Machine-learning estimates, not calculations

Crystal & Symmetry & Case & Theory & Result \\
\hline
SiC & - & Cr interstitial in charge state 0, 3C & ML-estimated r2SCAN & long-range migration barrier 3.33 eV \\
monoclinic HfO2 & - & O on Hf's site next to Sn on Hf's site & surrogate HSE06 & charge-conserving binding energy for O_Hf(0) + Sn_Hf(0) → O_Hf–Sn_Hf(0) 0.27 eV \\
α-Al2O3 & R-3c & copper replacing an aluminum atom paired with a Hf_Al substitution & ML-HSE06 & binding energy (positive if they attract) (Cu_Al(-2) + Hf_Al(+1) → Cu_Al–Hf_Al(-1)) 1.48 eV \\